Machine-learning estimates, not calculations

ML-estimated HSE06 gives the Ti_Mg-Ti_Mg complex in MgO (Fm-3m) a reaction energy gain for Ti_Mg(+2) + Ti_Mg(+2) → Ti_Mg–Ti_Mg(+4) of -1.71 eV.
ML-HSE06 predicts that Ca at an Al site next to Mn replacing an Al atom in wurtzite AlN has a binding energy associated with Ca_Al(0) + Mn_Al(+1) → Ca_Al–Mn_Al(+1) of 0.98 eV.
ML-HSE06 predicts that a single Ni interstitial in the first coordination shell of the Li_i defect in wurtzite ZnO has a binding energy (positive if they attract) (between neutral defects) of 0.13 eV.
ML-estimated HSE06 predicts that a nearest-neighbor pair of a Sc atom occupying a Ga site and Nb on the Ga site in alpha-GaN has a binding energy when E_F lies at the valence band's top of 0.2 eV.
ML-predicted HSE06 predicts that a single Zn atom replacing Zr next to Cl occupying one O site in monoclinic ZrO2 (P21/c) has an energy gain upon Cl_O(+1) + Zn_Zr(-2) → Cl_O–Zn_Zr(-1) of 1.81 eV.
ML-HSE06 predicts that Te replacing an As atom paired with a Na atom at an interstitial site in zinc-blende AlAs has a binding energy (positive if they attract) (Fermi level at the conduction band's bottom) of -0.06 eV.
ML-estimated HSE06 predicts that a nearest-neighbor pair of interstitial Co and a N atom occupying a C site in C (Fd-3m) has a binding energy of the pair in charge state +1 of 1.16 eV.
estimated HSE06 predicts that a complex of Nb on the Hf sublattice and the Cu interstitial at nearest-neighbour separation in m-HfO2 has a stabilization energy of the pair in Nb_Hf(-1) + Cu_i(-1) → Nb_Hf–Cu_i(-2) of 0.2 eV.